A machine-learned model estimated all of the following values to approximate the stated functional; they are not calculations or measurements. Some random noise has been added.

With the ML-estimated HSE06 functional, the binding energy (neutral defects, positive if bound) for a N substitutional on O complexed with an Y substitutional on Si (N_O–Y_Si) in ZrSiO4 (I4_1/amd) works out to 1.14 eV.
The table lists the ML-estimated HSE06 Eb (energy released on pairing) for neutral pair from neutral constituents for a phosphorus–chromium defect pair (P_Ga–Cr_i) in wurtzite gallium mononitride as 1.4 eV.
Modelling 1L tungsten diselenide containing the F_Se substitutional defect and an adsorbed titanium atom as nearest neighbours (remark: all defects neutral) with ML-estimated HSE06, one finds that the defect-defect binding energy is 3.3 eV.
Density functional theory with ML-estimated HSE06 puts the binding energy (energy released when two neutral defects form a neutral pair) for tin substituting for Mo and arsenic on the Mo sublattice side by side in 1L molybdenum disulfide at about 1.4 eV.
The ML-estimated HSE06 result for the pairing energy (neutral pair from neutral constituents, isolated defects minus complex) of the complex formed by interstitial oxygen and bismuth at the lanthanum position in rhombohedral lanthanum aluminate (R-3c) is 2.98 eV.
As for a Te-for-S substitution next to a Ga-for-Mo substitution (TeS–GaMo) in 2H-molybdenum disulfide (P6$_3$/mmc, hexagonal), the pairing energy for neutral pair from neutral constituents (isolated defects minus complex) with ML-estimated HSE06 comes out at -0.1 eV.
ML-estimated HSE06 binding energy (energy released when two neutral defects form a neutral pair) for the hydrogen adatom adjacent to rhenium on the Te sublattice in 1L molybdenum ditelluride: 2.3 eV.
With the ML-estimated HSE06 functional, the Eb for neutral pair from neutral constituents (energy released on pairing) for the Sb_N–Sb_N pair in wurtzite gallium(III) nitride works out to 1.11 eV.
Within ML-estimated HSE06, the association energy for neutral pair from neutral constituents (positive if bound) for Sb at the Se position paired with a vanadium interstitial in 2H-tungsten(IV) selenide comes to 1.6 eV.
As for Cd on La's site next to vanadium on La's site in hexagonal La2O3 (P-3m1), the pair binding energy (neutral defects, positive means attraction) with ML-estimated HSE06 comes out at about 4.3 eV.
